Surrogate-model predictions for known or invented materials.

[ML-r2SCAN] a-ZrO₂–crystalline AlIr interface (remark: a learned potential made the glass): ideal work of separation with unrelaxed surfaces = 2.9 J m⁻²
[an ML model of the study of a defect (r2SCAN, against HSE06's band edges)] AuCuHgGeS₄ (I-4), Mn at an interstitial site (Mnᵢ) (remark: further charges may be stable): defect formation energy at mid-gap under the most favorable growth conditions = 1.2 eV